# A fitted model's guesses (not first-principles results)

- Li4Ag3 [Immm]: ML-r²SCAN average interband dielectric loss factor ε″ over the 800–2500 nm band 27.1
- rhombohedral Co₃FeTb₂ [R3̄m, rhombohedral]: ML-r²SCAN average interband dielectric loss factor ε″ over the 800–2500 nm band 38.0
- SrPtCuMg2 [P31m]: ML-r²SCAN average interband dielectric loss factor ε″ over the 800–2500 nm band 32.5
- tetragonal Ge₃La₂Pd₄Zn [P4̄m2, tetragonal]: ML-r²SCAN average interband dielectric loss factor ε″ over the 800–2500 nm band 33.8
- orthorhombic BCo₂N₂Th₂Ti [Pmm2, orthorhombic]: ML-r²SCAN average interband dielectric loss factor ε″ over the 800–2500 nm band 24.8
- trigonal Ac₃Cd₂Cu₂P₄ [P3̄m1, trigonal]: ML-r²SCAN average interband dielectric loss factor ε″ over the 800–2500 nm band 5.2
- hexagonal BFe₂₀P₂Sc₃Th₂ [P6̄2m, hexagonal]: ML-r²SCAN average interband dielectric loss factor ε″ over the 800–2500 nm band 46.3
- orthorhombic Mn₂W [Pnma, orthorhombic]: ML-r²SCAN average interband dielectric loss factor ε″ over the 800–2500 nm band 45.6
- rhombohedral B₈Bi₂N₈Pd [R3̄m, rhombohedral]: ML-r²SCAN average interband dielectric loss factor ε″ over the 800–2500 nm band 5.5
- hexagonal Co₃Mg₃Ni₂Pd [P6̄2m, hexagonal]: ML-r²SCAN average interband dielectric loss factor ε″ over the 800–2500 nm band 40.1
- Ti4Mo3Pd [Pmmm]: ML-r²SCAN average interband dielectric loss factor ε″ over the 800–2500 nm band 50.0
- tetragonal AsFe₅Si [P4/mmm, tetragonal]: ML-r²SCAN average interband dielectric loss factor ε″ over the 800–2500 nm band 40.7
- orthorhombic Ru₆Y₅Zr [Immm, orthorhombic]: ML-r²SCAN average interband dielectric loss factor ε″ over the 800–2500 nm band 12.6
- tetragonal Ag₂Mo₁₈SnV₂Zn₄ [P4/nmm, tetragonal]: ML-r²SCAN average interband dielectric loss factor ε″ over the 800–2500 nm band 56.7
- Ag15ZnGa4 [P4/mmm]: ML-r²SCAN average interband dielectric loss factor ε″ over the 800–2500 nm band 30.5
- Pd8Au2Sn [C2/m]: ML-r²SCAN average interband dielectric loss factor ε″ over the 800–2500 nm band 48.6
- tetragonal LaPtZr [I4mm, tetragonal]: ML-r²SCAN average interband dielectric loss factor ε″ over the 800–2500 nm band 34.2
- tetragonal Cu₂Nb₆RhV₃ [P4mm, tetragonal]: ML-r²SCAN average interband dielectric loss factor ε″ over the 800–2500 nm band 63.7
- tetragonal Al₈OTi₂ [P4/mmm, tetragonal]: ML-r²SCAN average interband dielectric loss factor ε″ over the 800–2500 nm band 39.6
- orthorhombic Ag₂AlZn [Pmm2, orthorhombic]: ML-r²SCAN average interband dielectric loss factor ε″ over the 800–2500 nm band 35.0
- tetragonal La₂PSi₃ [I4/mmm, tetragonal]: ML-r²SCAN average interband dielectric loss factor ε″ over the 800–2500 nm band 26.1
- monoclinic La₂Si₄SrY [P2/m, monoclinic]: ML-r2SCAN+rVV10 average interband dielectric loss factor ε″ over the 800–2500 nm band 23.6
- orthorhombic B₂GdOs [Pnma, orthorhombic]: ML-r²SCAN average interband dielectric loss factor ε″ over the 800–2500 nm band 25.2
- tetragonal RhRu₃Sc₄ [P4/mmm, tetragonal]: ML-r²SCAN average interband dielectric loss factor ε″ over the 800–2500 nm band 12.3
- SrAl5Ga2NiAg4 [P4/mmm]: ML-r²SCAN average interband dielectric loss factor ε″ over the 800–2500 nm band 35.6
- La3Mg7HgGe6Ir5 [R-3m]: ML-r²SCAN average interband dielectric loss factor ε″ over the 800–2500 nm band 26.2
- orthorhombic AgCa₃Pd₂ [Cmmm, orthorhombic]: ML-r²SCAN average interband dielectric loss factor ε″ over the 800–2500 nm band 33.0
- hexagonal Ca₂IrP₂Pd [P6̄m2, hexagonal]: ML-r²SCAN average interband dielectric loss factor ε″ over the 800–2500 nm band 13.7
- tetragonal Ni₃P₄Pt₂V [P4̄m2, tetragonal]: ML-r²SCAN average interband dielectric loss factor ε″ over the 800–2500 nm band 32.1
- orthorhombic Hf₂Mo₃Nb [Cmmm, orthorhombic]: ML-r²SCAN average interband dielectric loss factor ε″ over the 800–2500 nm band 36.5
- orthorhombic Sc₅Y [Pmmn, orthorhombic]: ML-r²SCAN average interband dielectric loss factor ε″ over the 800–2500 nm band 25.8
- monoclinic InS₂Ti [C2/m, monoclinic]: ML-r²SCAN average interband dielectric loss factor ε″ over the 800–2500 nm band 19.7